ML estimates (not first-principles results):

Ba₂Eu₃Sm (P3̄m1) by ML-DFT-r2SCAN => interband ε2 (0.75 eV) 36.1
Co₂InTi (R3̄m) by ML-DFT-r2SCAN => interband ε2 (0.75 eV) 17.4
Ag₃Al₁₈Ta₂ (Fd3̄m) by ML-DFT-r2SCAN => interband ε2 (0.75 eV) 81
As₄Ga₃InSb₄Sr₈ (P3m1) by ML-r2SCAN+rVV10 => interband ε2 (0.75 eV) 1.72
Pt₂TiY₂Zn₃ (Amm2) by ML-DFT-r2SCAN => interband ε2 (0.75 eV) 53
AlGa₄HfMo₃Ti₃ (P3m1) by ML-DFT-r2SCAN => interband ε2 (0.75 eV) 40.5
P₂Ru₅Sc₄ (Pbam) by ML-DFT-r2SCAN => interband ε2 (0.75 eV) 23.4
Pt₂RhTi₂ZnZr₃ (Amm2) by ML-DFT-r2SCAN => interband ε2 (0.75 eV) 47.4